# Approximate values from a learned model for possibly hypothetical materials

[ML-r2SCAN+SOC] Rb2PdBr4Cl2 [I4/mmm]: magnitude of the valence-band spin splitting = 0.0 meV
[ML-r2SCAN+SOC] Fr2LiAcBr6 [Fm-3m]: magnitude of the valence-band spin splitting = 0.0 meV
[ML-r2SCAN+SOC] RbSrCeCdAsBr12 [P312]: magnitude of the valence-band spin splitting = 21.6 meV
[ML-r2SCAN+SOC] Ca4ZnO5 [I4]: magnitude of the valence-band spin splitting = 0.0 meV
[ML-r2SCAN+SOC] Ge2ON2 [P-1]: magnitude of the valence-band spin splitting = 0.0 meV
[ML-r2SCAN+SOC] Ba2InGeP [P21/m]: magnitude of the valence-band spin splitting = 0.0 meV
[ML-r2SCAN+SOC] SnNb2O7 [P1]: magnitude of the valence-band spin splitting = 0.5 meV
[ML-r2SCAN+SOC] C18H12W4O4 [P-1]: magnitude of the valence-band spin splitting = 0.0 meV
[ML-r2SCAN+SOC] Ca2SrAsP [Cmc21]: magnitude of the valence-band spin splitting = 1.0 meV
[ML-r2SCAN+SOC] Pa(SO4)2F [P-3m1]: magnitude of the valence-band spin splitting = 0.0 meV
[ML-r2SCAN+SOC] YAlTeO6 [P42nm]: magnitude of the valence-band spin splitting = 0.0 meV
[ML-r2SCAN+SOC] C12H7LaBr2O7 [Cc]: magnitude of the valence-band spin splitting = 1.0 meV